Predictions of a model fitted to DFT for possibly hypothetical materials

formula & space group & case & method & remark & result \\
\hline
trigonal AlNb$_{3}$Ti$_{2}$ & P$\bar{3}$m1, no. 164 & neutral Al vacancy, μ_Al at the Al-rich limit & ML-r²SCAN & - & formation energy E$_{f}$ 3.55 eV \\
tetragonal Mo$_{2}$Yb$_{3}$Zn$_{4}$ & I4$_{1}$/amd, no. 141 & interchange of one Mo atom and one Yb atom, charge: 0 & ML-r²SCAN & - & formation energy of a close antisite pair 2.26 eV \\
Sr3Ca2Ge2N6 & P1 & - & ML-r²SCAN & - & average electron effective mass 0.34 m_e \\
ZrTi2Te6 & P-31m & - & ML-r²SCAN+rVV10 & - & bare plasma frequency ω$_{pl}$ 1.90 eV \\
monoclinic O$_{10}$Sb$_{2}$Te$_{3}$(310) & C2/c, no. 15 & from the bulk band edges & ML-HSE & - & valence band maximum below the vacuum level 6.83 eV \\
orthorhombic LaCoO$_{3}$ (lanthanum cobaltite) & Pnma, no. 62 & (001) face, from the bulk band edges & ML-HSE & - & valence band maximum below the vacuum level 6.73 eV \\
Al(111)/single-layer WSSe (S side down) junction & - & - & ML-r²SCAN+rVV10 & - & work of separation without relaxation 0.39 J/m² \\
2L-In$_{2}$Ge$_{2}$O$_{5}$(OH)$_{4}$ & - & - & ML-r²SCAN+rVV10 & this method failed a lab check & work of separation 0.442 J/m² \\